These calculated values have been blurred a little, so none is exact.

Approximate HSE06 + SOC band offset CBM(Hg0.625Mg0.375S0.125Te0.875) − CBM(CdTe) for the CdTe/Hg0.625Mg0.375S0.125Te0.875 heterojunction grown on Cd0.9375Mg0.0625Te(001): about -0.55 eV.
Density functional theory with approximate HSE06 + SOC puts the band offset CBM(Si0.21875Ge0.75Sn0.03125) − CBM(Si0.78125Ge0.125Sn0.09375) for the Si0.78125Ge0.125Sn0.09375/Si0.21875Ge0.75Sn0.03125 heterojunction grown on Si0.59375Ge0.40625(001) at about 0.2 eV.
Q: What is the approximate HSE06 + SOC band offset CBM(In0.625Al0.375As) − CBM(In0.5Ga0.5As) for In0.5Ga0.5As/In0.625Al0.375As on InP(001)? A: about 0.12 eV.
What does approximate HSE06 + SOC give for the band offset CBM(Si0.875Ge0.125) − CBM(Si0.875Sn0.125) of the Si1−xSnx (x = 0.125)/Si1−xGex (x = 0.125) heterojunction grown on Si(001)? about -0.04 eV.
We consider GaAs/GaAs0.8125Sb0.1875 on GaAs(001), for which the approximate HSE06 + SOC band offset CBM(GaAs0.8125Sb0.1875) − CBM(GaAs) is about -0.11 eV.
Next is the LaGaxIn1−xO3 (x = 0.75)/KNbO3 heterojunction grown on SrTiO3(001) (remark: this method failed a lab check: barrier for electrons), where approximate dielectric-dependent hybrid + SOC puts the band offset CBM(KNbO3) − CBM(LaGa0.75In0.25O3) at about -2.81 eV.
In approximate HSE06 + SOC, the band offset CBM(Al0.375Ga0.625As) − CBM(GaAs) associated with the GaAs/AlxGa1−xAs (x = 0.375) heterojunction grown on GaAs(110) is 0.38 eV.
Question: For the GaAs1−xPx (x = 0.0625)/InxAl1−xP (x = 0.5) heterojunction grown on GaAs(001), what is the band offset CBM(In0.5Al0.5P) − CBM(GaAs0.9375P0.0625) in approximate HSE06 + SOC? Answer: about 0.1 eV.
The approximate HSE06 + SOC functional places the band offset CBM(GaAs0.3125P0.6875) − CBM(In0.125Ga0.875P) for the InxGa1−xP (x = 0.125)/GaAs1−xPx (x = 0.6875) heterojunction grown on GaAs0.3125P0.6875(001) at -0.13 eV.
If you need the band offset CBM(BaSnO3) − CBM(Ba0.5Pb0.5TiO3) for Ba0.5Pb0.5TiO3/BaSnO3 on PrScO3(001) (remark: this method failed a lab check: barrier for electrons), approximate dielectric-dependent hybrid + SOC gives -0.3 eV.
Based on approximate dielectric-dependent hybrid + SOC, the band offset CBM(KTaO3) − CBM(La0.5Bi0.5ScO3) for the LaxBi1−xScO3 (x = 0.5)/KTaO3 heterojunction grown on La0.5Bi0.5ScO3(001) (remark: this method failed a lab check: barrier for electrons) is estimated at -0.99 eV.
Within approximate HSE06 + SOC, the band offset CBM(InAs0.0625P0.9375) − CBM(In0.8125Al0.1875P) for the InxAl1−xP (x = 0.8125)/InAs1−xPx (x = 0.9375) heterojunction grown on InP(110) comes to about -0.2 eV.
The predicted band offset CBM(GaN) − CBM(In0.0625Al0.3125Ga0.625N) for In0.0625Al0.3125Ga0.625N/GaN on GaN(0001), using approximate HSE06 + SOC, is -0.13 eV.
For reference, the approximate HSE06 + SOC band offset CBM(Si0.21875Ge0.78125) − CBM(Ge) for the Ge/Si1−xGex (x = 0.78125) heterojunction grown on Ge(001) is about 0.10 eV.
According to approximate HSE06 + SOC, the band offset CBM(In0.5Al0.5As) − CBM(InAs0.5P0.5) for the InAs1−xPx (x = 0.5)/InxAl1−xAs (x = 0.5) heterojunction grown on InAs(001) equals about 0.57 eV.
